Estimates for ideal, clean interfaces

Compound  Theory  Work of separation [J/m²]
cubic ScPd3(110)/rutile-type IrO2(100)  estimated r2SCAN+rVV10  3.39